Machine-learning estimates, not calculations

* CuAl2 (110)/YPt2 (111) stack: ML-estimated r2SCAN+rVV10 work of separation 3.59 J/m²
* Ni2Si (001)/NiGe (001) stack: ML-estimated r2SCAN+rVV10 work of separation 3.3 J/m²
* Ir2P (100)/K (100) stack: ML-estimated r2SCAN+rVV10 work of separation 1.64 J/m²
* Fm-3m HoS(100) on I41/amd Sn(101): ML-estimated r2SCAN+rVV10 work of separation 1.09 J/m²
* Fm-3m Ir(110) on P6322 Ni3N(10-11): ML-estimated r2SCAN+rVV10 work of separation 4.97 J/m²
* Ta2AlC (0001)/TiC (100) stack: ML-estimated r2SCAN+rVV10 work of separation 4.41 J/m²
* P63/mmc Ti2GaN(0001) on I-42d MgSiAs2(100): ML-estimated r2SCAN+rVV10 (remark: this method failed a lab check: work of separation) work of separation 3.48 J/m²
* Ce (111)/ScPO4 (100) (zircon type) interface: ML-estimated r2SCAN+rVV10 (remark: this method failed a lab check: a work of adhesion's change between two substrates) work of separation 1.23 J/m²
* Ti5Te4 (100)/MoO3 (100) stack: ML-estimated r2SCAN+rVV10 (remark: this method failed a lab check: work of separation) work of separation 1.16 J/m²
* Sr (111)/Mo2C (111) (ζ-Fe2N type) interface: ML-estimated r2SCAN+rVV10 (remark: this method has passed no lab check, and failed one on pairs that react) work of separation 2.16 J/m²
* C2/m NbTe2(20-1) on Cmm2 V2MoO8(010): ML-estimated r2SCAN+rVV10 (remark: this method failed a lab check: work of separation) work of separation 0.4 J/m²
* ErMg (100)/FeAs2 (101) stack: ML-estimated r2SCAN+rVV10 (remark: this method failed a lab check: work of separation) work of separation 3.2 J/m²